Q: What does ML-r2SCAN give for a TiRu contact to InAlAs2(001)?
A: The interfacial energy is 1.03 J m⁻².

Q: What does ML-r2SCAN give for a RuGa contact to 6H-SiC(000-1)?
A: The interfacial energy is 1.56 J m⁻².

Q: What does ML-r2SCAN give for NiAs2 on F-terminated diamond(001)?
A: The interfacial energy is -2.92 J m⁻².

Task: estimate the ML-r2SCAN result for a PdCoO2 contact to CdSe(000-1).
Answer: interfacial energy -1.21 J m⁻²

Task: estimate the ML-r2SCAN result for a HfH2 contact to Si(111), with N segregation.
Answer: interfacial energy 0.27 J m⁻²

Task: estimate the ML-r2SCAN result for Ru2Si on Ge(001).
Answer: interfacial energy 0.80 J m⁻²

Q: What does ML-r2SCAN give for a ScZn contact to AlN(000-1)?
A: The interfacial energy is 1.41 J m⁻².

Q: What does ML-r2SCAN give for a VPd3 contact to Ge(001)?
A: The interfacial energy is -0.10 J m⁻².